Surrogate-model predictions

According to surrogate HSE06, the As_Al-N_i complex in α-Al2O3 (remark: shallow levels aren't counted) has a ε(0/-1) referenced to the valence band edge of 4.44 eV.